Estimated by a model fitted to DFT

| Formula | Theory | Remark | Result |
|---|---|---|---|
| MgSe(100)/K3OI(100) stack | ML-estimated r2SCAN+rVV10 | - | work of interfacial separation 1.12 J m-2 |
| SrTl(100)/RbSmS2(11-20) stack | ML-estimated r2SCAN+rVV10 | this method failed a lab check: work of separation | work of interfacial separation 1.01 J m-2 |
| Pnma IrSi(101) on P63/mmc Os(10-11) | ML-estimated r2SCAN+rVV10 | - | work of interfacial separation 5.04 J m-2 |
| Mo-terminated Mo3Si(001) covered by Bi(0001) | ML-estimated r2SCAN+rVV10 | this method has passed no lab check, and failed one on pairs that react | work of separation (WoS) 2.03 J m-2 |
| Zr5Si3(10-10)/WS2(0001) stack | ML-estimated r2SCAN+rVV10 | this method failed a lab check: work of separation | work of interfacial separation 1.74 J m-2 |
| RuB2(110)/Be(10-10) stack | ML-estimated r2SCAN+rVV10 | - | work of interfacial separation 3.73 J m-2 |
| SrH2(011)/GaSb(110) stack | ML-estimated r2SCAN+rVV10 | - | work of interfacial separation 1.08 J m-2 |
| CsICl2(01-12)/NiF2(101) stack | ML-estimated r2SCAN+rVV10 | - | work of interfacial separation 0.31 J m-2 |
| P-6m2 TaN(10-10) on P63/mmc K3As(10-11) | ML-estimated r2SCAN+rVV10 | this method failed a lab check: work of separation | work of interfacial separation 0.79 J m-2 |
| SrMnO3(100)/TlAlF4(001) stack | ML-estimated r2SCAN+rVV10 | - | work of interfacial separation 0.75 J m-2 |
| Mo(110)/Au(111) stack | ML-estimated r2SCAN+rVV10 | - | work of interfacial separation 3.76 J m-2 |
| P63/mmc Ti(10-11) on P63/mmc Er(0001) | ML-estimated r2SCAN+rVV10 | - | work of interfacial separation 3.08 J m-2 |